Output of a DFT surrogate for possibly hypothetical materials:

Calculations on a Te vacancy in As2GeTe4 [Cm] (in the growth environment that most promotes this defect) with ML-r2SCAN with HSE06 band edges (remark: further charges may be stable) yield a formation energy ΔEf with the Fermi level at the center of the bandgap of 1.3 eV.
Calculations on Pm on Bi's site in Bi2Ti4O11 [C2/c] with an ML model of the study of a defect (r2SCAN, against HSE06's band edges) (remark: further charges may be stable) yield a defect formation energy (DFE) with EF at the center of the band gap, under defect-favoring growth conditions of 0.4 eV.
With ML-r2SCAN with HSE06 band edges, we obtain for a Cd vacancy in Al4As4CdS [R3m] (in the growth environment that most promotes this defect) (remark: further charges may be stable) a formation energy ΔEf with the Fermi level at the center of the bandgap of 1.1 eV.
With an ML model of the study of a defect (r2SCAN, against HSE06's band edges), we obtain for S-site P in GeMg2S4 [Pnma] (remark: further charges may be stable) a defect formation energy (DFE) with EF at the center of the band gap, under defect-favoring growth conditions of 2.0 eV.
With an ML model of the study of a defect (r2SCAN, against HSE06's band edges), we obtain for Sb on Ge's site in SrGeN2 [P41212] (remark: further charges may be stable) a defect formation energy (DFE) with EF at the center of the band gap, under defect-favoring growth conditions of 1.8 eV.
With ML-r2SCAN+rVV10 with HSE06 band edges, we obtain for In-site Zn in ordered In0.5Al0.5P [I-42d] (in the growth environment that most promotes this defect) (remark: further charges may be stable) a formation energy ΔEf with the Fermi level at the center of the bandgap of 0.1 eV.
Calculations on interstitial Li in Al2GeO5 [C2/c] with an ML model of the study of a defect (r2SCAN, against HSE06's band edges, with one trapped carrier's self-interaction removed) (remark: further charges may be stable) yield a defect formation energy (DFE) with EF at the center of the band gap, under defect-favoring growth conditions of 1.6 eV.
With ML-r2SCAN with HSE06 band edges, we obtain for a Cu vacancy in BCu2N4V [I-4] (in the growth environment that most promotes this defect) (remark: further charges may be stable) a formation energy ΔEf with the Fermi level at the center of the bandgap of 1.5 eV.
Calculations on O-site N in O3PdSe [Pnma] (in the growth environment that most promotes this defect) with ML-r2SCAN with HSE06 band edges (remark: further charges may be stable) yield a formation energy ΔEf with the Fermi level at the center of the bandgap of 3.2 eV.
Calculations on interstitial F in Ba2Mg3F10 [C2/m] (in the growth that favours it most) with ML-r2SCAN with HSE06 band edges (remark: further charges may be stable) yield a formation energy ΔEf with the Fermi level at the center of the bandgap of -0.5 eV.
With ML-r2SCAN with HSE06 band edges, we obtain for a H interstitial in Nb2O5 [C2/m] (in the growth environment that most promotes this defect) (remark: further charges may be stable) a formation energy ΔEf with the Fermi level at the center of the bandgap of -0.4 eV.
Calculations on a Ga interstitial in Al5CuSe8 [C2] (in the growth environment that most promotes this defect) with ML-r2SCAN+rVV10 with HSE06 band edges (remark: further charges may be stable) yield a formation energy ΔEf with the Fermi level at the center of the bandgap of 2.5 eV.
Calculations on interstitial O in Sr2CdO3 [Pnma] (in the growth that favours it most) with ML-r2SCAN with HSE06 band edges (remark: further charges may be stable) yield a formation energy ΔEf with the Fermi level at the center of the bandgap of 1.7 eV.
With an ML model of the study of a defect (r2SCAN, against HSE06's band edges), we obtain for Cu-site Ni in Cu2GeS2Te [Imm2] (remark: further charges may be stable) a defect formation energy (DFE) with EF at the center of the band gap, under defect-favoring growth conditions of 0.7 eV.
With an ML model of the study of a defect (r2SCAN+rVV10, against HSE06's band edges), we obtain for As-site Ge in As4In2MgSn [I-42m] (remark: further charges may be stable) a defect formation energy (DFE) with EF at the center of the band gap, under defect-favoring growth conditions of 1.3 eV.
With ML-r2SCAN with HSE06 band edges, we obtain for a Sc vacancy in O9Sc4Sr3 [R-3m] (in the growth environment that most promotes this defect) (remark: further charges may be stable) a formation energy ΔEf with the Fermi level at the center of the bandgap of 0.8 eV.